Compound  Symmetry  Functional  Result
Bi₉Y₆Eu₁₀TeN₂  R3̄m, #166  ML-r2SCAN+rVV10  plasma frequency 0.77 eV
Y₆GeSi₂S₃  C2/m, #12  ML-r2SCAN  plasma frequency 2.27 eV
AgTiBaAs  P4/nmm, #129  ML-r2SCAN  plasma frequency 2.61 eV
MgGa3  P-6m2  ML-r2SCAN  plasma frequency 9.10 eV
Rh₃MgBa₂B₄  P4̄m2, #115  ML-r2SCAN  plasma frequency 3.38 eV
ScAl2Ge  Pmm2  ML-r2SCAN  plasma frequency 5.31 eV
BaNi2Ir  Pmmn  ML-r2SCAN  plasma frequency 2.66 eV
SnAu₄Rh₅  P4/mmm, #123  ML-r2SCAN  plasma frequency 4.77 eV
Zn₅Pd₂Yb  I4/mmm, #139  ML-r2SCAN  plasma frequency 4.89 eV
CsBa2Nb4O12  P4mm  ML-r2SCAN, from the Fermi surface  mean plasma frequency 2.48 eV
ScUB₄  Pbam, #55  ML-r2SCAN  plasma frequency 2.05 eV
Lu₂Pt₄Zr₃  P6̄2m, #189  ML-r2SCAN  plasma frequency 2.82 eV
Al₃V₃Ti₂  Pmmm, #47  ML-r2SCAN  plasma frequency 2.00 eV
RuNiPtP₂  I4̄m2, #119  ML-r2SCAN  plasma frequency 4.01 eV
Ag₅Pt₂Sr₁₂  P2₁/m, #11  ML-r2SCAN  plasma frequency 1.91 eV
Pt₃RhCa₂Ge₄  Pmc2₁, #26  ML-r2SCAN  plasma frequency 3.91 eV
ZnRu₃Al₂  P4/mmm, #123  ML-r2SCAN  plasma frequency 6.81 eV
Al₄PdY₅  P4/mmm, #123  ML-r2SCAN  plasma frequency 3.20 eV
Pt₃Ga₄InAlCa  P6/mmm, #191  ML-r2SCAN  plasma frequency 5.26 eV
Cu₆Mn₂Am₅  Cmmm, #65  ML-r2SCAN  plasma frequency 2.17 eV
ZrDy₂B₆  Pbam, #55  ML-r2SCAN  plasma frequency 3.36 eV
Sn₂CoLa₂  C2/m, #12  ML-r2SCAN  plasma frequency 1.35 eV
Zr₄HfMgN₆  C2/m, #12  ML-r2SCAN  plasma frequency 5.72 eV
WNbTa₂B₄  Amm2, #38  ML-r2SCAN  plasma frequency 5.36 eV